Estimates, from a fitted model

Columns: ML-estimated elastic constant C33 [GPa]; ML-estimated modulus of elasticity [GPa]; ML-estimated Debye temperature [K]
SeO 80 27.5 189
TiSiO$_{4}$ 349 241 727
Mg$_{0.02}$Fe$_{0.98}$CO$_{3}$ 132 117 520
Tb$_{0.9}$Yb$_{0.1}$ 60 47.6 153
GdNi$_{2}$B$_{2}$N 293 230 460
GaAsS4 43.0 33.9 239
Ti0.9Ce0.1O2 288 199 611
Nb$_{1.128}$Se$_{0.04}$Te$_{1.96}$ 118 73 193
K$_{2}$TeGeO$_{6}$ 114 102 409
hexagonal PC$_{6}$ (space group #191) 97 199 690
MgCo$_{3}$ 240 139 370
BiGaSe$_{3}$ 52 40.8 179
Gd$_{2}$Ta$_{2}$CO$_{9}$ 249 151 380
Ca$_{2}$VMo$_{9}$W$_{3}$ 306 210 338
PbMg(CO$_{3}$)$_{2}$ 108 97 387
HfP 319 208 347
YNi$_{2}$B$_{2}$Ge 253 198 455
ErTi$_{3}$ 156 104 311
CsGe$_{3}$ 43.3 32.5 182
Ga(BrO$_{3}$)$_{3}$ 45.5 43.8 262
CeB$_{2}$Cd$_{2}$C 178 159 341
Cs$_{3}$GaTe$_{3}$ 30.1 16.9 114
tetragonal LuMn$_{2}$Al$_{2}$C (space group #139) 218 187 401
CeGa$_{2}$Te$_{2}$Se$_{3}$ 60 48.8 198
TmNi2B2O 324 239 445
Ti3N4 462 372 768
CaIF 20.7 36.2 207
Mo0.04W0.96 548 401 388
Ba6Sc4W 35.0 24.1 135
DyNi2S2C 230 148 355
RbMg$_{4}$K$_{3}$H$_{12}$ 64 61 481
NaGaS$_{2}$ 40.3 39.3 265